non-crystalline Si₀.₅₄Hf₀.₃₆Al₀.₁Ox / ML-r2SCAN+rVV10 (remark: a learned potential made the glass) / Young's modulus: 86 GPa